{"compound": "SrLuIO6", "space_group": "P-31c", "method": "ML-r2SCAN", "shear modulus G [GPa]": 42.4}
{"compound": "BaNb6S8", "space_group": "P-6", "method": "ML-r2SCAN", "shear modulus G [GPa]": 67}
{"compound": "LaRhTl2", "space_group": "Cmcm", "method": "ML-r²SCAN+rVV10", "shear modulus G [GPa]": 22.5}
{"compound": "Ba4Te2Br3", "space_group": "P-3m1", "method": "ML-r2SCAN", "shear modulus G [GPa]": 8.1}
{"compound": "Zn2NiSiO4(OH)2", "space_group": "P21/c", "method": "ML-r²SCAN+U", "shear modulus G [GPa]": 44.8}
{"compound": "In4GaNi3Ir6", "space_group": "R-3m", "method": "ML-r2SCAN", "shear modulus G [GPa]": 73}
{"compound": "Ca2OCl2", "space_group": "Ibam", "method": "ML-r2SCAN", "shear modulus G [GPa]": 16.1}
{"compound": "Re3FeCu2", "space_group": "P-6m2", "method": "ML-r2SCAN", "shear modulus G [GPa]": 104}
{"compound": "SiBe2C2", "space_group": "P-3m1", "method": "ML-r2SCAN", "shear modulus G [GPa]": 204}
{"compound": "NiRh4Au2Ge", "space_group": "P4/mmm", "method": "ML-r2SCAN", "shear modulus G [GPa]": 55}
{"compound": "C12H28Br12Cu6N4Pb", "space_group": "R-3", "method": "ML-r²SCAN+rVV10", "shear modulus G [GPa]": 7.8}
{"compound": "CuB2O4", "space_group": "R-3c", "method": "ML-r²SCAN+U", "shear modulus G [GPa]": 52}
{"compound": "Sr2Pd8P", "space_group": "Amm2", "method": "ML-r2SCAN", "shear modulus G [GPa]": 39.9}
{"compound": "Ba2Ca2Bi3", "space_group": "C2/m", "method": "ML-r²SCAN+rVV10", "shear modulus G [GPa]": 15.6}
{"compound": "La2ThS5", "space_group": "Pnma", "method": "ML-r²SCAN+rVV10", "shear modulus G [GPa]": 38.7}
{"compound": "Cu3ReTe3Cl", "space_group": "P-6", "method": "ML-r²SCAN+rVV10", "shear modulus G [GPa]": 16.0}
{"compound": "(H3O)K(HSO4)2", "space_group": "P21/c", "method": "ML-r²SCAN+rVV10", "shear modulus G [GPa]": 10.2}
{"compound": "Pb(SeH)I", "space_group": "P63mc", "method": "ML-r²SCAN+rVV10", "shear modulus G [GPa]": 10.2}
{"compound": "Cs4U3Si4O17", "space_group": "Cm", "method": "ML-r²SCAN+U", "shear modulus G [GPa]": 32.6}
{"compound": "CaPt3B", "space_group": "P-6m2", "method": "ML-r2SCAN", "shear modulus G [GPa]": 56}
{"compound": "YRh3Ge2", "space_group": "Imma", "method": "ML-r2SCAN", "shear modulus G [GPa]": 83}
{"compound": "Mn2SbAs", "space_group": "Pnma", "method": "ML-r2SCAN", "shear modulus G [GPa]": 37.2}
{"compound": "SrMgAg4Zn2", "space_group": "R-3m", "method": "ML-r2SCAN", "shear modulus G [GPa]": 19.4}
{"compound": "YIr5S3", "space_group": "Cmc21", "method": "ML-r2SCAN", "shear modulus G [GPa]": 80}
{"compound": "HfMn7Cu4S7", "space_group": "R-3m", "method": "ML-r2SCAN", "shear modulus G [GPa]": 31.1}
{"compound": "Y3Be2Zn6Ir4", "space_group": "Fd-3m", "method": "ML-PBEsol", "shear modulus G [GPa]": 47.1}
{"compound": "Li2Y2ZnHfTi3C8", "space_group": "P1", "method": "ML-r2SCAN", "shear modulus G [GPa]": 91}
{"compound": "WRe3O", "space_group": "P-3m1", "method": "ML-r2SCAN", "shear modulus G [GPa]": 104}
{"compound": "Sc5Ni2Sn", "space_group": "I4/mcm", "method": "ML-r2SCAN", "shear modulus G [GPa]": 25.5}
{"compound": "Mg3TiS3N", "space_group": "P4/mmm", "method": "ML-r2SCAN", "shear modulus G [GPa]": 77}
{"compound": "InGaAsP", "space_group": "Pmm2", "method": "ML-r²SCAN+rVV10", "shear modulus G [GPa]": 39.7}
{"compound": "BaYGe", "space_group": "P4/nmm", "method": "ML-r2SCAN", "shear modulus G [GPa]": 19.4}